Surrogate-model predictions for possibly hypothetical materials.

When antisite barium on the indium sublattice in BaIn2O4 (space group P2_1/c, monoclinic) (at the defect's most favorable μ limit) is calculated with ML-r²SCAN with HSE06 band edges (remark: further charges may be stable), the formation energy with the Fermi level at midgap is 1.83 eV. When La(001)/La2SiO5(−101) is calculated with ML-r²SCAN+rVV10 (remark: this method failed a lab check), the ideal work of separation is 1.24 J/m². When amorphous As46Sb21Te33 is calculated with an ML model of a learned potential, the specific mass is 5.56 g/cm3. We ran ML-optB86b-vdW on Au7P10I (space group P-31m, trigonal) and found that its heat of formation is -0.15 eV/atom. When CaCrRuO5 (space group C2/c, monoclinic) is calculated with ML-r²SCAN+U, the electron effective mass is 1.49 m₀. When NiLaCrSrO6 (space group Pc, monoclinic) is calculated with ML-r²SCAN+rVV10, the bulk elastic modulus is 175 GPa. When the (110) surface of Sc6Rh2Ga (space group Immm) is calculated with ML-r²SCAN+rVV10, the surface formation energy is 1.56 J/m². We ran ML-HSE on CuMo2F8 (space group P2/m) and found that its estimated Eg is 1.65 eV. When amorphous La-Zn-Zr-O (cation ratio La:Zn:Zr = 75:15:10) is calculated with ML-r²SCAN (remark: a learned potential made the glass), the zero-frequency dielectric constant is 25.4. When FeP12Te11O54 (space group P1) is calculated with ML-r²SCAN+rVV10, the estimated Eg is 0.72 eV. When a neutral tungsten monovacancy in Nb2Pd2W4Se8S5 (space group P-1, triclinic) (W-rich chemical potentials) is calculated with ML-r²SCAN+rVV10, the defect formation enthalpy ΔHf is 5.34 eV. We ran ML-r²SCAN+rVV10 with HSE06 band edges on the tetragonal RbAlF4(100)/TiO2(110) [P4_2/mnm] interface and found that its VBO (RbAlF4 relative to TiO2) is -2.98 eV. When Ge4TeO2S (space group P2/m, monoclinic) is calculated with ML-HSE, the estimated Eg is 0.18 eV. When magnesium diffusing interstitially in MgPd5P (space group P4/mmm, tetragonal) (path: the easiest) is calculated with ML-r²SCAN on a learned potential's paths, the activation barrier for hopping is 1.79 eV. We ran ML-r²SCAN on CoNi2Zn3 (space group Cmmm, orthorhombic) and found that its ħω_p is 4.49 eV. We ran ML-r²SCAN with HSE06's shift on amorphous germanium-silicon-antimony-selenium (25 at.% Ge, 45 at.% Si, 6 at.% Sb and 24 at.% Se) (remark: a learned potential made the glass; this method failed a lab check) and found that its estimated optical band gap Eg from the Tauc plot is 0.94 eV. When a film of PtSi on c-BN(110) is calculated with ML-r²SCAN with HSE06 band edges (remark: this method failed a lab check), the n-type barrier height is 2.72 eV. We ran ML-r²SCAN+rVV10 on Pm2InTe (space group Fm-3m, cubic) and found that its shear modulus G is 21.0 GPa. We ran ML-r²SCAN on Y2PtGa8 (space group P4/mmm, tetragonal) and found that its bulk elastic modulus is 84 GPa. When NaLiC6O6 (space group Fddd, orthorhombic) is calculated with ML-r²SCAN, the bulk elastic modulus is 29.3 GPa. We ran ML-r²SCAN+rVV10 with HSE06 band edges on F vacancy in VOF3 (space group P21/c) (remark: further charges may be stable) and found that its (0/-) charge transition level above the VBM is 5.44 eV. We ran ML-r²SCAN+rVV10 on amorphous Hf27.5Mg7.3Y1.8O59.5N3.8 (remark: a learned potential made the glass) and found that its gravimetric density is 8.48 g/cm3. We ran ML-r²SCAN on Co2BMo4C3 (space group P-3m1) and found that its heat of formation is -0.06 eV/atom. When YSc2Pd4In (space group R-3m) is calculated with ML-r²SCAN, the estimated Eg is 0.00 eV. We ran ML-r²SCAN+D3 on amorphous germanium-arsenic-selenium (36 at.% Ge, 21 at.% As and 43 at.% Se) (remark: a learned potential made the glass) and found that its formation energy per atom is -0.07 eV/atom. We ran ML-r²SCAN on Mg2AuZn3 (space group Fmmm) and found that its bulk elastic modulus is 76 GPa. When chlorine diffusing interstitially in potassium chloroplatinite (space group P4/mmm, tetragonal) (ion charge: -1, path: the easiest) is calculated with ML-HSE06 on a learned potential's paths, the activation barrier for hopping is 0.76 eV. We ran ML-r²SCAN+rVV10 on P6422 TaSi2(0001) on P4/mmm TiAl(101) (remark: this method failed a lab check) and found that its ideal work of separation is 4.19 J/m². We ran ML-r²SCAN+rVV10 on the (010) surface of Sr2NpS4 (space group Pbam, orthorhombic) (from the bulk band edges) and found that its ionization potential is 4.50 eV. When the (100) surface of Sr3Au4Si4 (space group Immm) is calculated with ML-r²SCAN, the work function Φ is 3.60 eV. When the La–Al antisite pair in La5NdAl6O18 (space group P321, trigonal) (charge: 0) is calculated with ML-r²SCAN, the total energy change on exchanging the positions of two nearby atoms is 5.85 eV. We ran ML-r²SCAN on CdMnAl4S8 (space group Ccce, orthorhombic) and found that its shear modulus G is 23.2 GPa.